Rough figures, taken from calculations and perturbed at random.

We consider a missing O atom complexed with Ge incorporated on the Ga sublattice (VO–GeGa) in β-Ga2O3 (C2/m, monoclinic), for which the approximate HSE06 metastable (+1/+2) level's depth below the conduction band minimum is about 3.05 eV.
Checked the approximate r2SCAN unrelaxed W_sep for Al2O3 covered by Mo3Bi (remark: a learned potential made the glass) and got 0.30 J/m^2.
In approximate r2SCAN+rVV10 with HSE06 band edges, the electron injection barrier associated with Fe(110) deposited on Sr-terminated SrSnO3(010) is -0.03 eV.
The metastable (+2/+3) level's depth below the conduction band minimum obtained with approximate HSE06 for P incorporated on the Si sublattice complexed with C incorporated on the O sublattice (PSi–CO) in α-quartz SiO2 (P3221, trigonal) (remark: the host may rearrange around C_O–P_Si(+3); C_O–P_Si(+3) may not be converged) is 6.12 eV.
